O8 Sn1 Ti2 W1 (Cmmm, #65) by ML-r2SCAN+U → dE_g/dP -7 meV/GPa
La2Ir2Ga (Cmce) by ML-r²SCAN → reflectivity for light of wavelength 650 nm 49.5 %
Pt3NiGa2Zn3 (P-62m) by ML-r²SCAN → imaginary part of the dielectric constant at a wavelength of 633 nm 18.4
Cs1 F8 Fr1 In2 (Pc, #7) by ML-r²SCAN → maximum longitudinal piezoelectric stress coefficient 0.16 C/m2